{"compound": "ZrSnS3", "space_group": "Pnma", "system": "N replacing S (NS)", "method": "ML-HSE06", "remark": "further charges may be stable", "acceptor ionization energy (1−/0) [eV]": 0.04}
{"compound": "KYS2", "space_group": "R-3m", "system": "(10-14) surface plane", "method": "ML-r2SCAN+rVV10", "surface formation energy [J m-2]": 0.55}
{"compound": "V3WFe2", "space_group": "Cmmm", "system": "(010) surface plane", "method": "ML-RPBE", "RPBE ΔE_ads(*C) [eV]": 0.63}
{"compound": "NaBa4Ni3", "space_group": "P4/mmm", "method": "ML-r2SCAN", "room-temperature resistivity [micro-ohm cm]": 54}
{"compound": "hafnium germanate (HfGeO4)", "space_group": "I41/amd", "system": "Hf interstitial (Hf_i)", "method": "ML-r2SCAN with HSE06 band edges", "remark": "further charges may be stable", "donor level (0/1+) above Ev [eV]": 4.38}
{"compound": "gallium titanium silicon oxide glass (Ga0.38Ti0.38Si0.24O1.81)", "method": "ML-r2SCAN+rVV10", "remark": "a learned potential made the glass", "Young's modulus [GPa]": 91}
{"compound": "LaH2 on GaAs(110)", "method": "ML-r2SCAN with HSE06 band edges", "remark": "this method failed a lab check", "electron injection barrier [eV]": 0.46}
{"compound": "silicon sodium oxide glass (Si0.71Na0.29O1.565)", "method": "ML-r2SCAN+rVV10", "remark": "a learned potential made the glass", "Young's modulus [GPa]": 54}
{"compound": "interface of MgTe0.1875S0.8125 with Zn0.4375Hg0.5625Se (substrate: GaAs(001))", "method": "ML-HSE06 with spin–orbit coupling", "remark": "this method failed a lab check", "valence-band edge of the first layer above that of the second layer [eV]": -0.73}
{"compound": "Zn(ZrO3)(OH)·H2O", "space_group": "Pbca", "method": "ML-r2SCAN+rVV10", "electron effective mass m* [m_0]": 3.2}
{"compound": "film of Al3Sc(111) on Li2O(110)", "method": "ML-r2SCAN+rVV10 with HSE06 band edges", "electron injection barrier [eV]": 2.81}
{"compound": "RuSn6Bi2", "space_group": "P-62m", "system": "(20-21) surface plane", "method": "ML-r2SCAN+rVV10", "surface formation energy [J m-2]": 0.59}
{"compound": "film of W(110) on B-ended ScB2(0001)", "method": "ML-r2SCAN+rVV10", "remark": "this method failed a lab check", "interfacial work of separation [J m-2]": 6.42}
{"compound": "samarium phosphate (SmPO4)", "space_group": "P2/c", "system": "(010) surface plane", "method": "an ML model of the study of adsorption in HSE06 (starting from r2SCAN's structures)", "C adsorption energy (HSE06) [eV]": 4.80}
{"compound": "Ca3ZnO4", "space_group": "P4/mmm", "system": "O monovacancy (VO)", "method": "ML-DD-RSH-CAM", "remark": "further charges may be stable", "donor level (0/1+) above Ev [eV]": 4.07}
{"compound": "Zr(0001)/monolayer Bi2Te3 junction", "method": "ML-r2SCAN+rVV10", "unrelaxed work of separation W_sep [J m-2]": 3.52}